Surrogate-model predictions

Calculations on interstitial Cr with charge +1 in GeO2 (α-quartz) with ML-HSE06 yield an activation energy for migration of 0.38 eV.
Calculations on Ru interstitial in charge state +3 in ZnO (space group P63mc) (wurtzite) with estimated r2SCAN yield a migration enthalpy of 1.27 eV.
Calculations on interstitial Cu, q = -1 in silicon with estimated r2SCAN yield a diffusion barrier of 0.53 eV.
With estimated r2SCAN, we obtain for Sn on interstitial sites, q = +2 in TiO2 (space group P42/mnm) (rutile) a long-range migration barrier of 1.39 eV.
With surrogate r2SCAN, we obtain for interstitial yttrium diffusion in SiC (space group P63mc) (4H, charge +3) a kinetic barrier to long-range diffusion of 2.49 eV.
With surrogate HSE06, we obtain for the Hf_Ca–V_Ca complex with charge 0 in fluorite CaF2 a long-range migration barrier of 2.76 eV.
With surrogate r2SCAN, we obtain for the B_Hf-V_Hf pair with charge -5 in monoclinic HfO2 a rate-limiting migration barrier of 2.34 eV.
Calculations on Zr migration by the vacancy mechanism in GaN (space group P63mc) (wurtzite, on Ga's site, paired with a vacancy of Ga, charge -2) with ML-estimated r2SCAN yield a migration energy of 2.4 eV.
With surrogate r2SCAN, we obtain for S(i), q = 0 in litharge-type SnO a migration barrier of 0.71 eV.
With ML-estimated r2SCAN, we obtain for interstitial Lu [+3] in YOF (space group R-3m) (rhombohedral) a migration barrier of 2.29 eV.
Calculations on tantalum migration by the interstitial mechanism in La2O3 (space group P-3m1) (hexagonal, charge +5) with ML-predicted HSE06 yield a migration barrier of 1.91 eV.
Calculations on vacancy-mediated Zn_Zr (V_Zr partner) carrying total charge -6 in monoclinic ZrO2 with ML-predicted HSE06 yield an energy barrier for diffusion (excluding formation) of 2.23 eV.
Calculations on vanadium migration by the interstitial mechanism in Y2O3 (space group Ia-3) (bixbyite, charge +5) with ML-predicted DFT-r2SCAN yield a migration barrier of 1.78 eV.
With ML-predicted r2SCAN, we obtain for Lu(Mg) diffusing via V(Mg) [-1] in MgO (space group Fm-3m) (rock-salt) a migration barrier of 3.02 eV.
Calculations on the Mo interstitial in charge state +2 in BAs (zinc-blende) with ML-predicted HSE06 yield a rate-limiting migration barrier of 2.61 eV.
With ML-predicted r2SCAN, we obtain for the interstitial Ta atom in the 0 charge state in WS2 (space group P63/mmc) (bulk 2H) a migration energy of 1.43 eV.
With ML-estimated r2SCAN, we obtain for Br(i) in the +3 charge state in ZnS (space group F-43m) (zinc-blende) a diffusion barrier of 1.12 eV.
With ML-estimated r2SCAN, we obtain for C_P–V_P pair [+2] in zinc-blende InP a migration energy of 2.24 eV.
With surrogate r2SCAN, we obtain for As_Si bound to a nearest-neighbour Si vacancy in CoSi2 (space group Fm-3m) (fluorite-type) a migration barrier of 1.99 eV.
With estimated r2SCAN, we obtain for migration of interstitial platinum in Si2N2O (space group Cmc21) (orthorhombic, charge +2) a migration barrier of 0.87 eV.
With ML-predicted r2SCAN, we obtain for I_Te with a neighbouring V_Te carrying total charge +3 in CdTe (space group F-43m) (zinc-blende) a migration energy of 1.28 eV.
Calculations on interstitial molybdenum diffusion in ZnSe (space group F-43m) (zinc-blende, charge +2) with surrogate HSE06 yield a migration barrier of 1.02 eV.
Calculations on Ru migration by the interstitial mechanism in HfSiO4 (space group I41/amd) (zircon-type, charge +4) with ML-predicted r2SCAN yield an energy barrier for diffusion (excluding formation) of 1.43 eV.
With surrogate r2SCAN, we obtain for migration of interstitial Sb in SiO2 (space group P3221) (α-quartz, charge +5) a rate-limiting migration barrier of 1.6 eV.